# Properties predicted by machine learning for known or invented materials

Crystal & Symmetry & System & Method & Remark & Result \\
\hline
Mn3Zn & P4/mmm & - & ML-r2SCAN & - & bulk elastic modulus 85 GPa \\
tetragonal MoO$_{2}$(100)/ZrC(100) & - & - & ML-r2SCAN+rVV10 & this method failed a lab check & separation work 1.11 J/m² \\
Li$_{3}$Zn$_{2}$SbO$_{6}$ & P2$_{1}$ & - & ML-HSE06 & - & estimated band gap 4.20 eV \\
(103) LaPd$_{5}$Au$_{2}$ surface & I4/mmm & - & ML-RPBE & - & RPBE ΔE$_{ads}$(*S) -1.60 eV \\
SrY$_{2}$O$_{4}$(001)/trigonal SiO$_{2}$(10$\bar{1}$0) heterojunction & - & - & ML-r2SCAN+rVV10 with HSE06 band edges & - & valence band offset ΔE$_{v}$ (positive if lower in SiO$_{2}$) 1.48 eV \\
AlSb(110)/hexagonal MoP$_{2}$(0001) heterojunction & - & - & ML-r2SCAN+rVV10 with HSE06 band edges & - & valence band offset ΔE$_{v}$ (positive if lower in MoP$_{2}$) -0.14 eV \\
(10$\bar{1}$0) Mn$_{5}$Te$_{6}$ surface & P$\bar{3}$m1 & - & ML-r2SCAN & - & surface energy σ 0.40 J/m² \\
(10$\bar{1}$1) SrB$_{2}$O$_{4}$ surface & R$\bar{3}$c & from the bulk band edges & ML-HSE06 & - & IP 7.75 eV \\
amorphous Se-Au-Ag (26 at.% Au and 21 at.% Ag, balance Se) & - & - & ML-r2SCAN+rVV10 & a learned potential made the glass & gravimetric density 8.45 g/cm^3 \\
WPdPt3 & C2/c & - & ML-r2SCAN & - & ħω_p 3.62 eV \\
ScB$_{12}$(111)/SiS$_{2}$(010) & - & - & ML-r2SCAN+rVV10 & this method failed a lab check & separation work 0.49 J/m² \\
BaCr$_{2}$O$_{2}$ & I4$_{1}$/amd & substitutional P impurity at the Cr site (P$_{Cr}$) & ML-HSE06 & further charges may be stable & (+1/0) charge transition level above the VBM 0.99 eV \\
La$_{3}$Ga$_{5}$SiO$_{14}$ & P321 & - & ML-r2SCAN & - & shear modulus of elasticity 45.2 GPa \\
MgO(100)/CaAgAs(10$\bar{1}$0) heterojunction & - & - & ML-r2SCAN+rVV10 with HSE06 band edges & - & valence band offset ΔE$_{v}$ (positive if lower in CaAgAs) -3.94 eV \\
amorphous silicon titanium sodium phosphorus oxide (Si$_{0.67}$Ti$_{0.16}$Na$_{0.09}$P$_{0.08}$O$_{1.905}$) & - & - & ML-r2SCAN+rVV10 & a learned potential made the glass & E 59 GPa \\
Ba$_{2}$SmNbO$_{6}$ & P1 & - & ML-HSE06 & 4f levels left out & estimated band gap 4.64 eV \\
amorphous Y0.9Mg0.1O1.45 on InAlAs2 & - & - & ML-r2SCAN with hybrid band edges & a learned potential made the glass; this method failed a lab check & conduction band offset ΔE$_{c}$ (positive if lower in InAlAs$_{2}$) 1.64 eV \\
Sr8MnPbO10 & R-3m & (0001) surface, from the bulk band edges & ML-HSE06 & - & IP 4.23 eV \\
β-In$_{2}$O$_{3}$/β-(Al$_{0.25}$Ga$_{0.75}$)$_{2}$O$_{3}$ heterostructure, coherently strained to (001)-oriented β-Al$_{0.5}$Ga$_{1.5}$O$_{3}$ & - & - & an ML model of a dielectric-dependent hybrid + spin-orbit coupling & this method failed a lab check & conduction band offset ΔE$_{c}$ (positive if lower in β-In$_{2}$O$_{3}$) 1.60 eV \\
(02$\bar{2}$1) As$_{2}$Te$_{3}$ surface & P$\bar{3}$m1 & - & ML-r2SCAN+rVV10 & - & surface energy σ 0.28 J/m² \\
K$_{2}$Ga$_{7}$Sn & P$\bar{4}$m2 & - & ML-r2SCAN & - & shear modulus of elasticity 23.9 GPa \\
RbThF$_{5}$ & P2$_{1}$/c & - & ML-G0W0 with spin-orbit coupling & - & estimated band gap 11.11 eV \\
LaTe deposited on 4H-SiC(0001) & - & - & ML-r2SCAN with HSE06 band edges & this method failed a lab check & φ$_{Bn}$ 0.88 eV \\
bcc W(110)/MoSe$_{2}$(0001), fit 2 & - & - & ML-r2SCAN+rVV10 & this method failed a lab check & separation work 1.39 J/m² \\